Calculated results with some random noise added

compound & space group & system & theory & remark & result \\
\hline
HfO$_2$ & #29 & complex of Y incorporated on the Hf sublattice and Sr incorporated on the Hf sublattice & approximate HSE06 & the host may rearrange around Sr_Hf–Y_Hf(+2); the host may rearrange around Sr_Hf–Y_Hf(+1) & transition level ε(+2/+1) measured from the VBM 0.73 eV \\
α-Al$_2$O$_3$ & #167 & complex of Zn incorporated on the Al sublattice and C incorporated on the Al sublattice & approximate HSE06 & - & transition level ε(+1/0) measured from the VBM 1.47 eV \\
wurtzite GaN & - & complex of an interstitial F atom and P incorporated on the N sublattice & approximate HSE06 & - & transition level ε(+3/+1) measured from the VBM 1.02 eV \\
4H-SiC & - & complex of Ge incorporated on the Si sublattice and F incorporated on the C sublattice & approximate HSE06 & - & transition level ε(0/-1) measured from the VBM 2.95 eV \\